# Values estimated by a neural network (not first-principles results)

amorphous SiO2/HfO2 with an oxide layer of 50% Li and 50% Po
functional: ML-r²SCAN
remark: a learned potential made the glass; this method failed a lab check; the HfO2 is largely crystalline
threshold-voltage change (ΔV$_{TH}$): -1.015 V

a-SiO$_{2}$/a-HfO$_{2}$ heterostructure with a ternary oxide interlayer of 75 cation% Rb and 25 cation% U
functional: ML-r²SCAN
remark: a learned potential made the glass; this method failed a lab check; the HfO2 is largely crystalline
threshold-voltage change (ΔV$_{TH}$): -1.337 V

a-SiO$_{2}$/(Ac,Y)O$_{x}$/a-HfO$_{2}$ (interlayer with Ac:Y = 50:50 and 10.9×10¹⁴ cations cm⁻²)
functional: ML-r²SCAN
remark: a learned potential made the glass; this method failed a lab check; the HfO2 is largely crystalline
threshold-voltage change (ΔV$_{TH}$): -0.519 V

a-SiO$_{2}$/a-HfO$_{2}$ heterostructure with a ternary oxide interlayer of 75 cation% Dy and 25 cation% Rb
functional: ML-r²SCAN
remark: a learned potential made the glass; this method failed a lab check; the HfO2 is largely crystalline
threshold-voltage change (ΔV$_{TH}$): -0.798 V

a-SiO$_{2}$/a-HfO$_{2}$ heterostructure with a ternary oxide interlayer of 50 cation% Ag and 50 cation% Li
functional: ML-r²SCAN
remark: a learned potential made the glass; this method failed a lab check; the HfO2 is largely crystalline
threshold-voltage change (ΔV$_{TH}$): -1.018 V

a-SiO$_{2}$/a-HfO$_{2}$ heterostructure with a ternary oxide interlayer of 75 cation% Li and 25 cation% Ga
functional: ML-r²SCAN
remark: a learned potential made the glass; this method failed a lab check; the HfO2 is largely crystalline
threshold-voltage change (ΔV$_{TH}$): -0.702 V

a-SiO$_{2}$/a-HfO$_{2}$ heterostructure with a ternary oxide interlayer of 75 cation% Nb and 25 cation% Sc
functional: ML-r²SCAN
remark: a learned potential made the glass; this method failed a lab check; the HfO2 is largely crystalline
threshold-voltage change (ΔV$_{TH}$): -0.144 V

a-SiO$_{2}$/a-HfO$_{2}$ heterostructure with a ternary oxide interlayer of 75 cation% Tm and 25 cation% Sm
functional: ML-r²SCAN
remark: a learned potential made the glass; this method failed a lab check; the HfO2 is largely crystalline
threshold-voltage change (ΔV$_{TH}$): -0.311 V

a-SiO$_{2}$/a-HfO$_{2}$ heterostructure with a ternary oxide interlayer of 50 cation% Gd and 50 cation% Tm
functional: ML-r²SCAN
remark: a learned potential made the glass; this method failed a lab check; the HfO2 is largely crystalline
threshold-voltage change (ΔV$_{TH}$): -0.345 V

a-SiO$_{2}$/(Ca,Zr)O$_{x}$/a-HfO$_{2}$ (interlayer with Ca:Zr = 50:50 and 10.9×10¹⁴ cations cm⁻²)
functional: ML-r²SCAN
remark: a learned potential made the glass; this method failed a lab check; the HfO2 is largely crystalline
threshold-voltage change (ΔV$_{TH}$): -0.494 V

a-SiO$_{2}$/a-HfO$_{2}$ heterostructure with a ternary oxide interlayer of 50 cation% Mo and 50 cation% U
functional: ML-r²SCAN
remark: a learned potential made the glass; this method failed a lab check; the HfO2 is largely crystalline
threshold-voltage change (ΔV$_{TH}$): -0.249 V

a-SiO$_{2}$/a-HfO$_{2}$ heterostructure with a ternary oxide interlayer of 75 cation% C and 25 cation% Ti
functional: ML-r²SCAN
remark: a learned potential made the glass; this method failed a lab check; the HfO2 is largely crystalline
threshold-voltage change (ΔV$_{TH}$): -0.407 V

a-SiO$_{2}$/a-HfO$_{2}$ heterostructure with a ternary oxide interlayer of 75 cation% W and 25 cation% Sc
functional: ML-r²SCAN
remark: a learned potential made the glass; this method failed a lab check; the HfO2 is largely crystalline
threshold-voltage change (ΔV$_{TH}$): -0.156 V

a-SiO$_{2}$/a-HfO$_{2}$ heterostructure with a ternary oxide interlayer of 50 cation% Ga and 50 cation% V
functional: ML-r²SCAN
remark: a learned potential made the glass; this method failed a lab check; the HfO2 is largely crystalline
threshold-voltage change (ΔV$_{TH}$): -0.018 V

amorphous SiO2/HfO2 with an oxide layer of 75% Pb and 25% Sr
functional: ML-r²SCAN
remark: a learned potential made the glass; this method failed a lab check; the HfO2 is largely crystalline
threshold-voltage change (ΔV$_{TH}$): -1.012 V

a-SiO$_{2}$/a-HfO$_{2}$ interface with ZrO_x interlayer
functional: ML-r²SCAN
remark: a learned potential made the glass; this method failed a lab check; the HfO2 is largely crystalline
threshold-voltage change (ΔV$_{TH}$): -0.091 V

amorphous SiO2/HfO2 with an oxide layer of 75% Tl and 25% Al
functional: ML-r²SCAN
remark: a learned potential made the glass; this method failed a lab check; the HfO2 is largely crystalline
threshold-voltage change (ΔV$_{TH}$): -1.035 V

amorphous SiO2/HfO2 with an oxide layer of 75% Ac and 25% Te
functional: ML-r²SCAN
remark: a learned potential made the glass; this method failed a lab check; the HfO2 is largely crystalline
threshold-voltage change (ΔV$_{TH}$): -0.653 V

a-SiO$_{2}$/a-HfO$_{2}$ heterostructure with a ternary oxide interlayer of 75 cation% Cs and 25 cation% Na
functional: ML-r²SCAN
remark: a learned potential made the glass; this method failed a lab check; the HfO2 is largely crystalline
threshold-voltage change (ΔV$_{TH}$): -2.174 V

a-SiO$_{2}$/a-HfO$_{2}$ heterostructure with a ternary oxide interlayer of 75 cation% Pm and 25 cation% Y
functional: ML-r²SCAN
remark: a learned potential made the glass; this method failed a lab check; the HfO2 is largely crystalline
threshold-voltage change (ΔV$_{TH}$): -0.521 V

a-SiO$_{2}$/a-HfO$_{2}$ heterostructure with a ternary oxide interlayer of 75 cation% Ga and 25 cation% V
functional: ML-r²SCAN
remark: a learned potential made the glass; this method failed a lab check; the HfO2 is largely crystalline
threshold-voltage change (ΔV$_{TH}$): 0.076 V

a-SiO$_{2}$/a-HfO$_{2}$ heterostructure with a ternary oxide interlayer of 75 cation% Cs and 25 cation% Al
functional: ML-r²SCAN
remark: a learned potential made the glass; this method failed a lab check; the HfO2 is largely crystalline
threshold-voltage change (ΔV$_{TH}$): -1.750 V

a-SiO$_{2}$/a-HfO$_{2}$ heterostructure with a ternary oxide interlayer of 75 cation% Cs and 25 cation% Ta
functional: ML-r²SCAN
remark: a learned potential made the glass; this method failed a lab check; the HfO2 is largely crystalline
threshold-voltage change (ΔV$_{TH}$): -1.679 V

a-SiO$_{2}$/a-HfO$_{2}$ heterostructure with a ternary oxide interlayer of 50 cation% Ag and 50 cation% U
functional: ML-r²SCAN
remark: a learned potential made the glass; this method failed a lab check; the HfO2 is largely crystalline
threshold-voltage change (ΔV$_{TH}$): -0.497 V